## triclinic Sn<sub>4</sub>Au<sub>2</sub>Rh<sub>2</sub>La<sub>3</sub> [P-1]
ML-DFT-r2SCAN results
bulk modulus under hydrostatic loading: 86 GPa

## monoclinic Al<sub>3</sub>GaCa<sub>3</sub> [C2/m]
ML-DFT-r2SCAN results
bulk modulus under hydrostatic loading: 43 GPa

## Ti2Pd3Fe [P4mm]
ML-DFT-r2SCAN results
bulk modulus under hydrostatic loading: 167 GPa

## Sr16Ca7MgCr8N32 [C2/c]
ML-DFT-r2SCAN results
bulk modulus under hydrostatic loading: 86 GPa

## orthorhombic Co<sub>30</sub>Al<sub>5</sub>Sb<sub>2</sub>P<sub>3</sub> [Amm2]
ML-DFT-r2SCAN results
bulk modulus under hydrostatic loading: 176 GPa

## CaSeO3 [Pnma]
ML-DFT-r2SCAN results
bulk modulus under hydrostatic loading: 62 GPa

## orthorhombic Ni<sub>3</sub>Sc<sub>2</sub>B<sub>6</sub> [Cmmm]
ML-DFT-r2SCAN results
bulk modulus under hydrostatic loading: 216 GPa

## monoclinic IrNiAs<sub>4</sub> [P2/m]
ML-r2SCAN+rVV10 results
bulk modulus under hydrostatic loading: 138 GPa

## hexagonal CoIrZr [P-62m]
ML-DFT-r2SCAN results
bulk modulus under hydrostatic loading: 199 GPa

## monoclinic Ca<sub>5</sub>Ge<sub>2</sub>O<sub>11</sub>C [P2<sub>1</sub>/c]
ML-DFT-r2SCAN results
bulk modulus under hydrostatic loading: 87 GPa

## triclinic ZrCu<sub>3</sub>O<sub>4</sub> [P1]
ML-DFT-r2SCAN results
bulk modulus under hydrostatic loading: 114 GPa

## Zr4Cr [I4/m]
ML-DFT-r2SCAN results
bulk modulus under hydrostatic loading: 84 GPa